Machine-learning estimates for real and hypothetical materials.

[ML-r2SCAN meta-GGA] V2Te2O9 in Cc: average linear thermal expansion coefficient at 300 K = 12 10⁻⁶/K
[ML-r2SCAN meta-GGA] In6WO12 (0001) surface in R-3: ionisation energy = 7.2 eV
[ML-r2SCAN+rVV10] VSe2/1L ZrS2 junction: work of separation without relaxation = 0.3 J/m^2
[ML-r2SCAN meta-GGA] Mn4Zn12Pd2Pt5 in I-4m2: bulk modulus B_0 = 143 GPa
[ML-r2SCAN+rVV10] Ba2ZnSb2 (011) [Ibam] on YFeO3 (110) [Pnma] (remark: this method failed a lab check): interface separation energy = 1.1 J/m^2
[ML-r2SCAN meta-GGA] TaCo6Zn5 in Cmmm: shear modulus = 76 GPa
[ML-HSE06 hybrid DFT] FeCoHg4Cl2O6 in Ibam: ε_∞ = 5.0
[ML-r2SCAN+rVV10 with HSE06 band edges] TaSe2/1L arsenene junction (remark: this method failed a lab check): n-type Schottky barrier height = 1.7 eV
[ML-r2SCAN+rVV10] I4/mmm Ba2PbO4(001) on Pa-3 MgSe2(110) (remark: this method failed a lab check): interface separation energy = 0.8 J/m^2
[ML-r2SCAN meta-GGA] Sr3STiN4 in C2: E_form = -1.3 eV atom⁻¹
[ML-r2SCAN with HSE06's shift] Se-Te-Sb glass (27 at.% Te and 21 at.% Sb, balance Se) (remark: a learned potential made the glass; this method failed a lab check): estimated E_g (Tauc) = 0.9 eV
[ML-r2SCAN+U] MgGa2Ni3As2O11 in P-4: shear modulus = 43 GPa
[ML-r2SCAN meta-GGA] Sr9Zn15Cu2Sn6Ir3 in C2/m: estimated energy band gap = 0.0 eV
[ML-RPBE] In5C3 (010) surface in Pma2: RPBE adsorption energy of C = 4.1 eV
[ML-r2SCAN meta-GGA] crystalline Mo3Mg/ZrO2 interface, with 4.5 O/nm² at the interface (remark: a learned potential made the glass): ideal work of separation with unrelaxed surfaces = 3.2 J/m^2
[ML-r2SCAN meta-GGA] Y2Rh2CuSi3 in Amm2, neutral Rh vacancy, Rh-rich: E_f = 2.9 eV
[ML-r2SCAN+rVV10] Ni (100) [Fm-3m] on AlP (110) [F-43m] (remark: this method failed a lab check): interface separation energy = 3.1 J/m^2
[ML-r2SCAN+rVV10] Tl2ErSbS4 in P2/m: E_form = -1.0 eV atom⁻¹
[ML-r2SCAN meta-GGA] Nb2NiB2 in P4/mbm: plasma frequency = 3.3 eV
[ML-r2SCAN+rVV10] Sb-Te glass (22 at.% Te, balance Sb) (remark: a learned potential made the glass): volumetric mass density = 6.1 g/cc
[ML-r2SCAN+rVV10 with HSE06 band edges] CuZn (110) on top of PbO (001): n-type Schottky barrier height = 1.0 eV
[ML-HSE06 + SOC] Ga0.9375Al0.0625N–Zn0.9375Cd0.0625O heterointerface, (10−10) orientation, at the in-plane lattice constant of GaN (remark: this method failed a lab check): conduction band offset ΔE_c (positive if lower in Al0.0625Ga0.9375N) = -0.6 eV
[ML-r2SCAN+rVV10] K (110) on top of Zr-ended ZrB2 (0001) (remark: this method failed a lab check): work of interfacial separation per unit area = 1.0 J/m^2
[ML-r2SCAN+rVV10] Ag2Be2SnS5 (10-1) surface in Pc, from the bulk band edges: ionisation energy = 6.0 eV